Pt3Sn(111) on HfO2(100) (polar orthorhombic hafnia structure); ML-r²SCAN+rVV10 with HSE06 band edges; electron barrier: 2.35 eV